La$_8$Ti (space group I4/mmm), (3 0 1) surface / ML-RPBE / RPBE ΔE$_{ads}$(*N): -2.35 eV
LaScMn$_2$Se$_5$ (space group Ima2), (1 0 1) surface / ML-RPBE / RPBE ΔE$_{ads}$(*H): 0.31 eV
YPt2 (space group I4/mmm), (110) surface / ML-DFT (r2SCAN) / energy of adsorption of OOH (r²SCAN meta-GGA): 2.48 eV
Rh$_7$Mo (space group Im-3m), (1 1 0) surface / ML-RPBE / adsorption energy of OH calculated with the RPBE functional: -0.20 eV
Cu4Cd (space group I4/m), (110) surface / an ML model of the study of adsorption in HSE06+D4 (starting from r²SCAN's structures) / adsorption energy ΔE_S calculated with HSE06+D4: -1.60 eV
Sc$_2$AgTe (space group Cmcm), (1 7 0) surface / ML-DFT (r2SCAN) / ΔE_H* (r2SCAN): -0.73 eV
NiIr (space group Pmmn), (100) surface / an ML model of the study of adsorption in HSE06 (starting from r²SCAN's structures) / HSE06 adsorption energy of H: -0.78 eV
MoCrCo$_{12}$ (space group P2$_1$/m), (0 0 1) surface / ML-BEEF-vdW, on RPBE's structures / H adsorption energy (BEEF-vdW): -0.53 eV
In$_9$B (space group P6$_3$/mmc), (10-12) surface / an ML model of the study of adsorption in HSE06+D4 (starting from r²SCAN's structures) / adsorption energy ΔE_O calculated with HSE06+D4: -0.27 eV
PdPt$_2$Zn$_{12}$Au$_{21}$ (space group Pmmm), (0 0 1) surface / ML-RPBE / RPBE ΔE$_{ads}$(*H): 0.24 eV
Y$_5$Pt$_2$Ge$_5$ (space group C2/m), (0 1 1) surface / an ML model of the study of adsorption in HSE06+D4 (starting from r²SCAN+rVV10's structures) / ΔE$_{ads}$(CO) at the HSE06-D4 level: -1.67 eV
CoFe3Al2 (space group P-3m1), (01-15) surface / an ML model of the study of adsorption in HSE06 (starting from r²SCAN's structures) / HSE06 adsorption energy of H: -0.79 eV
ZrTi2C2 (space group R-3m), (10-14) surface / ML-RPBE / RPBE ΔE$_{ads}$(*H): -1.03 eV
Ga$_3$BiO$_6$ (space group P2$_1$/m), (1 0 0) surface / ML-RPBE / RPBE ΔE$_{ads}$(*H): 0.80 eV
YCu4As2 (space group P42/mnm), (100) surface / ML-RPBE / RPBE ΔE$_{ads}$(*C): 3.23 eV
WZn (space group Fd-3m), (1 1 0) surface / ML-RPBE / adsorption energy of CH$_3$ calculated with the RPBE functional: 0.43 eV
RuCo$_5$Mg$_4$ (space group P4/mmm), (1 1 0) surface / ML-RPBE / RPBE ΔE$_{ads}$(*H): -0.64 eV
Ca$_4$Rh$_7$Sn$_6$ (space group Im-3m), (3 2 1) surface / ML-RPBE / RPBE ΔE$_{ads}$(*N): 0.23 eV
Sr3Ti13Ge2N (space group Pnma), (011) surface / an ML model of the study of adsorption in HSE06+D4 (starting from r²SCAN's structures) / ΔE$_{ads}$(CO) at the HSE06-D4 level: -3.46 eV
MnRuIrGa (space group F-43m), (1 1 1) surface / ML-RPBE / RPBE ΔE$_{ads}$(*O): -0.14 eV
MgNi6Al4 (space group P-6m2), (20-21) surface / ML-RPBE / adsorption energy of NH$_3$ calculated with the RPBE functional: -0.71 eV
TiRh$_2$Pt (space group Fm-3m), (1 1 0) surface / ML-DFT (r2SCAN) / ΔE_H* (r2SCAN): -0.82 eV
FePd2 (space group P63/mmc), (10-10) surface / an ML model of the study of adsorption in HSE06+D4 (starting from r²SCAN's structures) / ΔE$_{ads}$(OH) at the HSE06-D4 level: -0.33 eV
NbNiGe (space group Pnma), (210) surface / ML-RPBE / adsorption energy of OH calculated with the RPBE functional: -0.79 eV